Within ML-r²SCAN on a learned potential's paths, O migration by the vacancy mechanism in YSc3O6 [Ia-3] (charge: -2, path: the easiest) is found to have a migration barrier of 0.80 eV.
Interstitial Al (Al$_{i}$) diffusion in ordered In$_{0.5}$Al$_{0.5}$N [P-4m2, #115] (ion charge: 3, path: the easiest) was studied in ML-r²SCAN+rVV10 on a learned potential's paths, where its migration barrier equals 2.04 eV.
Within ML-r²SCAN on a learned potential's paths, Sb migration by the vacancy mechanism in La5Sb6 [Cmmm] (path: the easiest) is found to have a migration barrier of 0.78 eV.
Migration of the Li vacancy in CoLi$_{2}$GeS$_{4}$ [I-42m, #121] (ion charge: 1, path: the easiest) was studied in ML-HSE06 on a learned potential's paths, where its migration barrier equals 0.69 eV.
Migration of the Sc vacancy in Sc$_{3}$SbO$_{7}$ [Cmcm, #63] (ion charge: 3, path: the easiest) was studied in ML-HSE06 on a learned potential's paths, where its migration barrier equals 2.09 eV.
O migration by the vacancy mechanism in RuO2 [P42/mnm] (path: the easiest) was studied in ML-r²SCAN on a learned potential's paths, where its migration barrier equals 1.85 eV.
Migration of the Cr vacancy in Cr$_{2}$PO$_{4}$F [C2/c, #15] (ion charge: 2, path: the easiest) was studied in ML-r²SCAN on a learned potential's paths, where its migration barrier equals 1.78 eV.
Migration of the Mg vacancy in MoPtMgO$_{6}$ [P-1, #2] (ion charge: 2, path: the easiest) was studied in ML-r²SCAN on a learned potential's paths, where its migration barrier equals 2.01 eV.